{"formula": "HfSeO", "sg": "C2/m", "case": "T = 300 K", "xc": "ML-r²SCAN+rVV10", "median lifetime of heat-carrying phonons [ps]": 18}